Machine-learning estimates for real and hypothetical materials.

Ge₃Hf₄Sn [Pm3̄m] by ML-r2SCAN+rVV10 -> plasma frequency ωp 3.84 eV
InGaAs (In content 43.75%)/Al₀.₇₅Ga₀.₂₅As₀.₉₃₇₅Sb₀.₀₆₂₅, strained to GaAs₀.₆₈₇₅P₀.₃₁₂₅ (001) by ML-HSE06 + spin-orbit coupling (remark: this method failed a lab check) -> electron barrier from the first layer into the second layer 0.41 eV
InAs0.25P0.75/Zn0.5625Mg0.4375Se on CdSe(001) by ML-HSE06 + spin-orbit coupling (remark: this method failed a lab check) -> hole barrier from the first layer into the second layer 0.78 eV
MgScInS4 [P4122], (110) surface by ML-r2SCAN+rVV10 -> IP 6.21 eV
La₄MgS₇ [Cm] by ML-r2SCAN -> hole effective mass mp* 1.04 m_0
Ga₇N₈Sc [Cm], neutral Vac_Sc, Sc-rich by ML-r2SCAN -> defect formation enthalpy ΔHf 9.25 eV
amorphous B₀.₉Dy₀.₁O₁.₅/1L WS₂ gate stack by ML-r2SCAN with hybrid band edges (remark: a learned potential made the glass; this method failed a lab check; 4f levels left out) -> ΔEc (barrier for electrons) 2.99 eV
neodymium oxysulfide [P6₃/mmc] by ML-r2SCAN+rVV10 -> isotropic average of the lattice thermal conductivity tensor at 300 K without isotopic disorder (phonon Boltzmann equation, r2SCAN meta-GGA) 14.6 W/m-K
AsBaSe₆Ta [P3] by ML-r2SCAN -> hole effective mass mp* 1.56 m_0
Br₄PbRb₂ [Pbam] by ML-r2SCAN+rVV10 -> E_form -1.61 eV per atom
O₉Ru₂Sr₄ [P2₁/c] by ML-r2SCAN -> bulk modulus B 116 GPa
V2Ni3Zn [P4/mmm] by ML-r2SCAN -> G 76 GPa
In₀.₅Al₀.₃₁₂₅Ga₀.₁₈₇₅P/GaP, strained to GaAs₀.₈₇₅Sb₀.₁₂₅ (001) by ML-HSE06 + spin-orbit coupling (remark: this method failed a lab check) -> hole barrier from the first layer into the second layer -0.40 eV
Pnma SrV2O6(001) on Fd-3m Si(100) by ML-r2SCAN+rVV10 with HSE06 band edges -> hole barrier from the film into the substrate -3.26 eV
crystalline Pt3Nb on amorphous HfO2 with 4.5 O/nm² between them by ML-r2SCAN (remark: a learned potential made the glass; this method failed a lab check) -> effective work function of the metal on the dielectric 5.22 eV
Cl₃FrMn [P6₃/mmc] by ML-r2SCAN+U+rVV10 -> hole effective mass mp* 6.5 m_0
Ge(111)/CuSe₂ interface by ML-r2SCAN with HSE06 band edges (remark: this method failed a lab check) -> electron Schottky barrier 0.43 eV
fcc rhodium, dilute Se dopant by ML-r2SCAN -> dissolution energy from the elemental solute 1.02 eV
LaO₆Y₃ [Ia3̄], Hᵢ by an ML model of the study of a defect (r2SCAN, against HSE06's band edges, with one trapped carrier's self-interaction removed) (remark: further charges may be stable) -> ΔHf of the defect at EF = E_VBM + Eg/2 in its most favorable growth limit 0.78 eV
amorphous Zn52In18S17Ga13 oxide by ML-r2SCAN (remark: a learned potential made the glass) -> static relative permittivity 11.7
F-43m ErNiSb(110) on F-43m InAs(110) by ML-r2SCAN+rVV10 (remark: this method failed a lab check) -> work of separation per unit area 1.83 J/m^2
hafnium [P6₃/mmc], dilute Mn dopant by ML-r2SCAN -> dissolution energy from the elemental solute 0.42 eV
Cl₆NaRb₂Sc [R3̄m] by ML-r2SCAN+rVV10 -> G 12.1 GPa
CCr₂Mo(010) slab [Cmcm] by an ML model of the study of adsorption in HSE06 (starting from r2SCAN's structures) -> H₂O adsorption energy (HSE06) -0.86 eV